Estimates, from a fitted model

# ML-estimated energy gap [eV]; ML-estimated thermal expansion coefficient [×10⁻⁶ K⁻¹]
NaAlGeTe4: 1.2 20
calcium neodymium beryllium nitride CaNdBe2N3: 2.2 10
AlAs0.24Sb0.76: 1.6 4.5
MgS0.4Se0.6: 4.6 16
BiI5Li2: 1.7 33
Cd0.5Zn0.6S0.4Se0.5 (No. 186): 2.2 7.5
strontium lanthanum silver telluride SrLaAgTe3: 1.6 15
Cs0.98Rb0.02YCdSe3: 2.5 19
potassium magnesium selenide K2Mg2Se3 (No. 14): 3.2 21
K2InPt2S7: 1.7 22
RbAlAgF6: 2.6 17
Cs3Bi2Cl0.27Br8.73: 2.6 35
SmIO: 4.3 18
ZnHg3(SI2)2: 2.3 23
RbSr1.9Ca0.1As5O15: 4.7 10
Ba2Ag2ZrSe5: 1.3 14
YFeSeO2: 1.2 11
Cs2SnI0.89Cl5.11: 3.2 39
Yb2VS4(PS4): 1.5 12
ZnO0.93F0.07: 3.4 5.2
EuAl2Ge4Ir4: 0.36 8
Al5Y(SrS3)4: 3.8 12
Rb0.5SiPb1.575Li0.175S4: 2.3 19
Cu2ZnSn0.62Ge0.38S4: 1.7 10